{"compound": "Y2MgSn2", "space_group": "P4/mbm, no. 127", "method": "ML-r2SCAN", "plasma frequency [eV]": 2.56}
{"compound": "BaPbS4", "space_group": "I4, no. 79", "method": "ML-r2SCAN", "remark": "without LO-TO splitting", "top zone-centre optical mode [cm⁻¹]": 466}
{"compound": "amorphous Sb40Al20Se40", "method": "ML-r2SCAN+rVV10", "remark": "a learned potential made the glass", "energy of formation from the elements [eV atom⁻¹]": -0.41}
{"compound": "Bi4O8", "space_group": "C2/c", "system": "(22-1) surface", "method": "ML-r2SCAN+rVV10", "surface energy per unit area [J m-2]": 1.04}
{"compound": "zirconium", "space_group": "P6/mmm, no. 191", "system": "dilute Ir impurity", "method": "ML-r2SCAN", "impurity solution energy relative to its pure element [eV]": -0.76}
{"compound": "non-crystalline Si19.8B10.8Ca6.7O62.6", "method": "ML-r2SCAN+rVV10", "remark": "a learned potential made the glass", "energy of formation from the elements [eV atom⁻¹]": -2.93}
{"compound": "TiSeS2(100) surface", "space_group": "C2/m, no. 12", "method": "ML-r2SCAN+rVV10", "IP [eV]": 5.31}
{"compound": "BaSr4Eu3As4I4", "space_group": "P3m1, no. 156", "method": "ML-r2SCAN+rVV10", "estimated bandgap [eV]": 0.12}
{"compound": "Sn (100) coating on W5Si3 (101)", "method": "ML-r2SCAN+rVV10", "remark": "this method failed a lab check", "W_sep [J m-2]": 2.25}
{"compound": "Fe4AlGe3", "space_group": "P4/mmm", "method": "ML-r2SCAN", "shear modulus [GPa]": 82}
{"compound": "ScCr2Al4", "space_group": "I4/mmm, no. 139", "method": "ML-r2SCAN", "bulk modulus K [GPa]": 96}
{"compound": "DyNb2In2S8(001) surface", "space_group": "Pmmn, no. 59", "method": "ML-r2SCAN", "WF [eV]": 5.31}
{"compound": "WNiPd2", "space_group": "P2, no. 3", "method": "ML-r2SCAN", "bulk resistivity at room temperature [uOhm cm]": 19.4}
{"compound": "Sr13Fe5Ag3Sn3Se4O12", "space_group": "C222, no. 21", "method": "ML-r2SCAN", "shear modulus [GPa]": 38.8}
{"compound": "Ni2Li9Pd", "space_group": "P4/mmm, no. 123", "method": "ML-r2SCAN", "plasma frequency [eV]": 4.55}
{"compound": "Hf4NbSe4", "space_group": "I4/m, no. 87", "method": "ML-r2SCAN+rVV10", "ΔHf [eV atom⁻¹]": -1.13}